Learned estimates of DFT results for materials that may not exist (not simulated directly):

| Crystal | Symmetry | Case | Theory | Remark | Acceptor ionization energy (0/-) [eV] |
|---|---|---|---|---|---|
| monoclinic AgAlCdTe3 | Cm, No. 8 | point defect Co_Al | ML-r2SCAN+rVV10 with HSE06 band edges | further charges may be stable | 0.17 |
| ZnMg5As4 | P-3m1 | Zn vacancy | ML-r2SCAN with HSE06 band edges | further charges may be stable | 0.00 |
| trigonal Cs3I9P2 | P-3m1, No. 164 | point defect Ba_Cs | ML-r2SCAN+rVV10 with HSE06 band edges | further charges may be stable | 1.59 |
| cubic AlIn3Sb4 | P-43m, No. 215 | point defect Sb_i | ML-r2SCAN+rVV10 with HSE06 band edges | further charges may be stable | 0.73 |
| BiCo2GaS6 | P21/m | Bi on Co's site | ML-r2SCAN with HSE06 band edges | further charges may be stable | 1.08 |
| orthorhombic Ba3F10Hf | Cmcm, No. 63 | point defect O_F | ML-r2SCAN with HSE06 band edges | further charges may be stable | 4.00 |
| orthorhombic IrSSb | Pbca, No. 61 | point defect N_S | ML-HSE | further charges may be stable | 0.57 |
| monoclinic MgNa2O12Si5 | P2/c, No. 13 | point defect Ni_Mg | ML-HSE | further charges may be stable | 5.72 |
| monoclinic lithium metaarsenate (LiAsO3) | Cm, No. 8 | point defect V_Li | ML-r2SCAN with HSE06 band edges | further charges may be stable | 1.72 |
| barytocalcite barium calcium carbonate | - | point defect Cl_O | ML-HSE | further charges may be stable | 3.59 |
| rhombohedral CuGdO2 | R-3m, No. 166 | point defect O_i | ML-HSE | further charges may be stable | 1.69 |
| BeZnSi2As4 | I-4 | Li on Zn's site | ML-r2SCAN with HSE06 band edges | further charges may be stable | 0.04 |
| BaPSe | P21/c | Ba vacancy | ML-HSE | further charges may be stable | 0.43 |
| InGaP2 | R3m | Y on Ga's site | ML-r2SCAN with HSE06 band edges | further charges may be stable | 1.90 |
| rhombohedral AlInP2 | R3m, No. 160 | point defect P_i | ML-r2SCAN with HSE06 band edges | further charges may be stable | 1.17 |
| monoclinic B6Ba7HfO18 | P2_1, No. 4 | point defect Nb_Hf | ML-HSE | further charges may be stable | 4.24 |
| orthorhombic GaN6Nb3 | Pna2_1, No. 33 | point defect Nb_Ga | ML-HSE | further charges may be stable | 2.40 |
| SrHg2O2Cl2 | P21/c | Li on Sr's site | ML-HSE | further charges may be stable | 0.62 |
| monoclinic magnesium molybdate (MgMoO4) | C2/m, No. 12 | point defect Nb_Mo | ML-DD-RSH-CAM | further charges may be stable | 3.15 |
| monoclinic AuBiCaPb2S5 | Cm, No. 8 | point defect S_Bi | ML-r2SCAN+rVV10 with HSE06 band edges | further charges may be stable | 0.30 |
| InGeSe3 | P-31m | N on Se's site | ML-r2SCAN+rVV10 with HSE06 band edges | further charges may be stable | 0.55 |
| tetragonal Ga4GeHfS10 | I-4, No. 82 | point defect Ni_Ge | ML-r2SCAN with HSE06 band edges | further charges may be stable | 0.96 |
| InNbO4 | P2/c | Ni on Nb's site | ML-DD-RSH-CAM | further charges may be stable | 2.19 |
| tetragonal sodium tetrathiostannate (Na4SnS4) | P-42_1c, No. 114 | point defect N_S | ML-r2SCAN+rVV10 with HSE06 band edges | further charges may be stable | 1.94 |
| Ce3Mg3InGa4O15 | C2 | interstitial Ce | ML-HSE | further charges may be stable | 2.93 |
| AgHg2GaS4 | I-42m | Mg on Ga's site | ML-r2SCAN with HSE06 band edges | further charges may be stable | 0.06 |
| cubic AlLiPdZr | F-43m, No. 216 | point defect V_Zr | ML-HSE | further charges may be stable | 0.25 |
| tetragonal AgCd2InS4 | I-42m, No. 121 | point defect O_S | ML-r2SCAN+rVV10 with HSE06 band edges | further charges may be stable | 2.25 |
| orthorhombic N8Si6Sr | Imm2, No. 44 | point defect C_N | ML-r2SCAN with HSE06 band edges | further charges may be stable | 1.64 |
| chalcopyrite BeP2Sn | - | point defect Al_Sn | ML-HSE | further charges may be stable | 0.03 |
| monoclinic FeS3Y | C2/m, No. 12 | point defect Co_Fe | ML-HSE | further charges may be stable | 0.93 |
| hexagonal Ga2HgTe2 | P-6m2, No. 187 | point defect N_Te | ML-HSE | further charges may be stable | 0.08 |